Task: estimate the ML-DD-RSH-CAM result for a tungsten substitutional on niobium (WNb) in scheelite lanthanum orthoniobate (remark: further charges may be stable).
Answer: (0/1−) charge transition level above the VBM 6.35 eV

Task: estimate the ML-DD-RSH-CAM result for a lithium substitutional on magnesium (LiMg) in orthoenstatite-type magnesium metagermanate (remark: further charges may be stable).
Answer: (0/1−) charge transition level above the VBM 2.87 eV

Q: What does ML-r2SCAN with HSE06 band edges give for Pt on Cs's site in Cs3Li2ScCl2F6 in P-3m1 (remark: further charges may be stable)?
A: The (0/1−) charge transition level above the VBM is 3.84 eV.

Task: estimate the ML-r2SCAN with HSE06 band edges result for Mg on Sc's site in SrSc2(SeO3)4 in P-1 (remark: further charges may be stable).
Answer: (0/1−) charge transition level above the VBM 1.25 eV

Task: estimate the ML-DD-RSH-CAM result for Li on Mg's site in MgAl2O4 in Pnma (remark: further charges may be stable).
Answer: (0/1−) charge transition level above the VBM 1.91 eV

Q: What does ML-HSE06 give for N on Te's site in YCuTe2 in P3m1 (remark: further charges may be stable)?
A: The (0/1−) charge transition level above the VBM is 0.04 eV.

Task: estimate the ML-HSE06 result for N on Se's site in CdZn4Se5 in I-4m2 (remark: further charges may be stable).
Answer: (0/1−) charge transition level above the VBM 0.08 eV

Task: estimate the ML-HSE06 result for a niobium substitutional on hafnium (NbHf) in hafnium(IV) oxide in Pnma (remark: further charges may be stable).
Answer: (0/1−) charge transition level above the VBM 4.15 eV

Q: What does ML-DD-RSH-CAM give for a potassium substitutional on barium (KBa) in dibarium silicide in Pnma (remark: further charges may be stable)?
A: The (0/1−) charge transition level above the VBM is 0.00 eV.

Q: What does ML-r2SCAN with HSE06 band edges give for a molybdenum substitutional on zinc (MoZn) in As4Ga2SiZn in I-42m (remark: further charges may be stable)?
A: The (0/1−) charge transition level above the VBM is 1.38 eV.

Task: estimate the ML-HSE06 result for a boron substitutional on oxygen (BO) in Cs3O22Si6Sn3Ta in P1 (remark: further charges may be stable).
Answer: (0/1−) charge transition level above the VBM 3.76 eV

Task: estimate the ML-HSE06 result for interstitial H in LiNbO2 in P63/mmc (remark: further charges may be stable).
Answer: (0/1−) charge transition level above the VBM 1.96 eV

Q: What does ML-r2SCAN+rVV10 with HSE06 band edges give for a carbon substitutional on arsenic (CAs) in AgAsGa2Se2 in I-4m2 (remark: further charges may be stable)?
A: The (0/1−) charge transition level above the VBM is 0.04 eV.

Task: estimate the ML-r2SCAN+rVV10 with HSE06 band edges result for Hg on Al's site in LiHg2AlTe4 in I-42m (remark: further charges may be stable).
Answer: (0/1−) charge transition level above the VBM 0.16 eV

Q: What does ML-HSE06 give for a nitrogen substitutional on oxygen (NO) in CdLi14O9Zn in Amm2 (remark: further charges may be stable)?
A: The (0/1−) charge transition level above the VBM is 2.36 eV.

Task: estimate the ML-r2SCAN+rVV10 with HSE06 band edges result for a phosphorus substitutional on selenium (PSe) in AgRbSe4 in P2_12_12_1 (remark: further charges may be stable).
Answer: (0/1−) charge transition level above the VBM 1.07 eV

Q: What does ML-r2SCAN with HSE06 band edges give for N on H's site in C10H9N3O4 in P-1 (remark: further charges may be stable)?
A: The (0/1−) charge transition level above the VBM is 2.70 eV.

Q: What does ML-r2SCAN+rVV10 with HSE06 band edges give for a potassium substitutional on barium (KBa) in Ba2Sb2Zn in Ibam (remark: further charges may be stable)?
A: The (0/1−) charge transition level above the VBM is 0.02 eV.

Q: What does ML-r2SCAN with HSE06 band edges give for an indium substitutional on antimony (InSb) in FMgSbSr in P4/nmm (remark: further charges may be stable)?
A: The (0/1−) charge transition level above the VBM is 0.96 eV.

Q: What does ML-HSE06 give for a Cu-on-Sm antisite defect in Cu$_3$Sm$_3$O$_4$ in I$\bar{4}$3d (remark: further charges may be stable; 4f levels left out)?
A: The (0/1−) charge transition level above the VBM is 0.09 eV.

Q: What does ML-r2SCAN with HSE06 band edges give for a carbon substitutional on oxygen (CO) in cuspidine (Ca4F2O7Si2) (remark: further charges may be stable)?
A: The (0/1−) charge transition level above the VBM is 3.51 eV.

Q: What does ML-r2SCAN with HSE06 band edges give for gold on the scandium site (AuSc) in AuS2Sc in R3m (remark: further charges may be stable)?
A: The (0/1−) charge transition level above the VBM is 0.34 eV.

Q: What does ML-HSE06 give for an arsenic substitutional on selenium (AsSe) in zirconium triselenide in Cmcm (remark: further charges may be stable)?
A: The (0/1−) charge transition level above the VBM is 0.57 eV.

Task: estimate the ML-HSE06 result for Ga on N's site in ScGa3N4 in Cm (remark: further charges may be stable).
Answer: (0/1−) charge transition level above the VBM 2.54 eV